Learned estimates of DFT results for known or invented materials:

ML-r²SCAN gives Zr5Sn4Si [P4/mmm] a predicted band gap of 0.00 eV.